crystalline ScZrN2 on amorphous Al2O3 with 2 O/nm² between them was studied in ML-r²SCAN (remark: a learned potential made the glass; this method failed a lab check), where its metal gate effective work function equals 4.38 eV.
RuSr/amorphous HfO$_{2}$, interfacial oxygen 7 nm⁻² was studied in ML-r²SCAN (remark: a learned potential made the glass; this method failed a lab check), where its metal gate effective work function equals 3.47 eV.
Within ML-r²SCAN, largely disordered IrLu on amorphous Al2O3 (remark: a learned potential made the glass; this method failed a lab check) is found to have a metal gate effective work function of 3.54 eV.
Ti3La on amorphous HfO2 with 7 O/nm² between them was studied in ML-r²SCAN (remark: a learned potential made the glass; this method failed a lab check), where its metal gate effective work function equals 3.32 eV.
Within ML-r²SCAN, Zr3Cr on amorphous Al2O3 (remark: a learned potential made the glass; this method failed a lab check) is found to have a metal gate effective work function of 3.64 eV.
crystalline WAlN2 on amorphous ZrO2 with 7 O/nm² between them was studied in ML-r²SCAN (remark: a learned potential made the glass; this method failed a lab check), where its metal gate effective work function equals 4.52 eV.
Pt$_{3}$Bi/amorphous ZrO$_{2}$, interfacial oxygen 7 nm⁻² was studied in ML-r²SCAN (remark: a learned potential made the glass; this method failed a lab check), where its metal gate effective work function equals 5.61 eV.
Within ML-r²SCAN, crystalline W$_{3}$TiN$_{4}$/amorphous ZrO$_{2}$ (remark: a learned potential made the glass; this method failed a lab check) is found to have a metal gate effective work function of 3.81 eV.
Within ML-r²SCAN, W$_{3}$Rh/amorphous ZrO$_{2}$ (remark: a learned potential made the glass; this method failed a lab check) is found to have a metal gate effective work function of 4.15 eV.
Ni$_{3}$Bi/amorphous Al$_{2}$O$_{3}$ was studied in ML-r²SCAN (remark: a learned potential made the glass; this method failed a lab check), where its metal gate effective work function equals 4.22 eV.
Within ML-r²SCAN, LaTi on amorphous Al2O3 (remark: a learned potential made the glass; this method failed a lab check) is found to have a metal gate effective work function of 3.36 eV.
Within ML-r²SCAN, PtHf on amorphous ZrO2 (remark: a learned potential made the glass; this method failed a lab check) is found to have a metal gate effective work function of 3.78 eV.
Within ML-r²SCAN, largely disordered Ta3Rh on amorphous ZrO2 with 2 O/nm² between them (remark: a learned potential made the glass; this method failed a lab check) is found to have a metal gate effective work function of 3.84 eV.
crystalline Tc3Pt on amorphous HfO2 with 2 O/nm² between them was studied in ML-r²SCAN (remark: a learned potential made the glass; this method failed a lab check), where its metal gate effective work function equals 4.61 eV.
crystalline Zr$_{3}$Hf/amorphous HfSiO$_{4}$ was studied in ML-r²SCAN (remark: a learned potential made the glass; this method failed a lab check), where its metal gate effective work function equals 3.90 eV.
PbRe/amorphous Al$_{2}$O$_{3}$ was studied in ML-r²SCAN (remark: a learned potential made the glass; this method failed a lab check), where its metal gate effective work function equals 4.14 eV.